Properties predicted by machine learning:

compound  symmetry  system  method  ionization energy [eV]
MgTe5Zn4  I-4m2  (1110) surface plane, from the bulk band edges  ML-HSE06  5.74